Within ML-r²SCAN+rVV10 with HSE06 band edges, Nb(110)/PbF2(111) (fluorite type) is found to have an n-type Schottky barrier of 2.18 eV.
Within ML-r²SCAN+rVV10 with HSE06 band edges, Ag(111)/SrF2(110) (fluorite type) is found to have an n-type Schottky barrier of 4.34 eV.